hexagonal Ca<sub>3</sub>Ti<sub>12</sub>Ge<sub>3</sub>Te<sub>12</sub>Pd (space group P-6) was studied in ML-DFT (r2SCAN), where its bulk elastic modulus equals 63 GPa.
Within ML-r2SCAN+rVV10, a Na (110)/InSb (111)B stack, lattice match 3 (remark: this method failed a lab check) is found to have a separation work of 1.2 J/m^2.